Ga4In3Y11 in Fm-3m, cubic, gallium–indium anti-site defect pair, charge: 0 / ML-r2SCAN / formation energy of a close antisite pair: 0.52 eV
NiPd3Se6 in R3, rhombohedral, nickel–palladium anti-site defect pair, charge: 0 / ML-r2SCAN / formation energy of a close antisite pair: 0.03 eV